Rough figures, taken from calculations and perturbed at random

crystal	symmetry	system	method	remark	result
4H-SiC	-	C_Si-O_i complex	approximate HSE06	C_Si–O_i(+1) can rearrange into a lower defect; C_Si–O_i can rearrange into a lower defect	position of the +1/0 level above the VBM 0.89 eV
HfO2	Pca21	C-on-O substitution and the Si-on-Hf substitution on neighbouring sites	approximate HSE06	-	(+4/+2) level measured from the valence band maximum 2.97 eV